Estimates for ideal, clean interfaces

ML-estimated r²SCAN+rVV10 run on WC(10-10)/LaMg2(100) junction finished: ideal work of separation = 3.3 J m⁻²
ML-estimated r²SCAN+rVV10 run on Nb2GaC(10-10)/Nb2B3(010) junction finished: ideal work of separation = 3.9 J m⁻²
ML-estimated r²SCAN+rVV10 run on TiO(20-1)/LaOCl(001) junction (remark: this method failed a lab check: work of separation) finished: ideal work of separation = 0.6 J m⁻²
ML-estimated r²SCAN+rVV10 run on P63/mmc K3Bi(0001) on P-3m1 La2O2S(0001) finished: ideal work of separation = 0.3 J m⁻²
ML-estimated r²SCAN+rVV10 run on P63/m Nb3S4(11-20) on Fm-3m ThO2(110) (remark: this method failed a lab check: work of separation) finished: ideal work of separation = 0.7 J m⁻²
ML-estimated r²SCAN+rVV10 run on TiAl3(112)/NaHF2(01-12) junction (remark: this method failed a lab check: work of separation) finished: ideal work of separation = 0.6 J m⁻²
ML-estimated r²SCAN+rVV10 run on W(110) bonded to V2C(110) (remark: this method has passed no lab check, and failed one on pairs that react) finished: ideal work of separation = 4.8 J m⁻²
ML-estimated r²SCAN+rVV10 run on BaSiO3(001)/SrMg2N2(10-11) junction finished: ideal work of separation = 0.7 J m⁻²